Rough figures, taken from calculations and perturbed at random

| compound | symmetry | case | theory | remark | result |
|---|---|---|---|---|---|
| HfO2 | Pca21 | F on O's site next to La on Hf's site | approximate HSE06 | - | binding energy (positive if they attract) (Fermi level at mid-gap) 0.32 eV |
| gallium nitride (GaN) | - | (Si_{Ga} + V_{Ga}) complex | approximate HSE06 | - | binding energy (positive if they attract) (Si_Ga(+1) + v_Ga(0) → Si_Ga–v_Ga(+1)) 0.67 eV |
| diamond cubic Si | Fd-3m | Al on Si's site next to Te on Si's site | approximate HSE06 | - | binding energy (positive if they attract) (between neutral defects) 1.69 eV |
| aluminum nitride (AlN) | - | (Sc_{Al} + V_{N}) complex | approximate HSE06 | - | binding energy (positive if they attract) (Fermi level at mid-gap) 0.22 eV |
| indium gallium zinc oxide (InGaZnO₄) | P2/m, no. 10 | (F_{O} + Mg_{Zn}) complex, ordered alloy phase | approximate HSE06 | - | binding energy (positive if they attract) (between neutral defects) 0.42 eV |
| hexagonal La₂O₃ | - | (Ge_{La} + N_{O}) complex | approximate HSE06 | some electrons of Ge_La–N_O(-4) may be the host's own | binding energy (positive if they attract) (Ge_La(-3) + N_O(-1) → Ge_La–N_O(-4)) 0.28 eV |
| HfZrO4 | Pc | La on Hf's site next to Si on Hf's site, an ordered alloy | approximate HSE06 | the host may rearrange around La_Hf–Si_Hf(+2); the host may rearrange around La_Hf(+1) | binding energy (positive if they attract) (La_Hf(+1) + Si_Hf(+1) → La_Hf–Si_Hf(+2)) 0.69 eV |
| β-Ga₂O₃ | - | (Ca_{Ga} + Ge_{Ga}) complex | approximate HSE06 | - | binding energy (positive if they attract) (between neutral defects) 3.82 eV |
| tetragonal SrTiO₃ | - | (F_{O} + Mg_{Ti}) complex | approximate HSE06 | sensitive to the host's soft mode; the perfect host can distort, which the reference lacks | binding energy (positive if they attract) (F_O(+1) + Mg_Ti(-2) → F_O–Mg_Ti(-1)) 0.09 eV |
| sapphire (Al₂O₃) | - | (C_{Al} + Hf_{Al}) complex | approximate HSE06 | C_Al–Hf_Al(0) has rearranged away from the named sites | binding energy (positive if they attract) (C_Al(-1) + Hf_Al(+1) → C_Al–Hf_Al(0)) 1.36 eV |
| 4H-SiC | - | (Al_{Si} + Cl_{C}) complex | approximate HSE06 | - | binding energy (positive if they attract) (Al_Si(-1) + Cl_C(+3) → Al_Si–Cl_C(+2)) 1.82 eV |
| rutile GeO₂ | - | (Si_{Ge} + V_{O}) complex | approximate HSE06 | - | binding energy (positive if they attract) (between neutral defects) -0.18 eV |